Machine-learning estimates, not calculations

[estimated r²SCAN+rVV10] tetragonal W₂B(001) on tetragonal SrO₂(001) (remark: this method failed a lab check: work of separation): work of separation W_sep = 5.64 J/m^2
[estimated r²SCAN+rVV10] trigonal PtSe₂(0001) on tetragonal HgCdTe₂(112) [zincblende (110)] (remark: this method failed a lab check: work of separation): work of separation W_sep = 0.27 J/m^2
[estimated r²SCAN+rVV10] Pnma Pt3Ge2(100) on P21/m NbSe3(10-1): work of separation W_sep = 1.09 J/m^2
[estimated r²SCAN+rVV10] ε-Cu₁₅Si₄(110) on CrSi2-type NbGe₂(10-10): work of separation W_sep = 3.05 J/m^2
[estimated r²SCAN+rVV10] Fm-3m ThN(100) on Pmc21 AlGaN2(010) [wurtzite (10-10)] (remark: this method failed a lab check: work of separation): work of separation W_sep = 2 J/m^2
[estimated r²SCAN+rVV10] hexagonal Dy(10-10) on ilmenite-type CaSnO₃(01-12) (remark: this method failed a lab check: work of separation): work of separation W_sep = 2.91 J/m^2
[estimated r²SCAN+rVV10] hexagonal Re(0001) on tetragonal PtS(112) (remark: this method failed a lab check: work of separation): work of separation W_sep = 2.93 J/m^2
[estimated r²SCAN+rVV10] Pm-3m NdCd(100) on R-3m Ca2PI(10-14) (remark: this method failed a lab check: work of separation): work of separation W_sep = 0.92 J/m^2